Machine-learning estimates, not calculations

## P42/mnm IrO2(110) on Pnnm RuAs2(101)
surrogate r2SCAN+rVV10 results
remark: this method failed a lab check: work of separation
W_sep: 2.48 J m⁻²

## Ba3SiO5 (112) with a RbHoO2 (10-14) overlayer
surrogate r2SCAN+rVV10 results
W_sep: 0.7 J m⁻²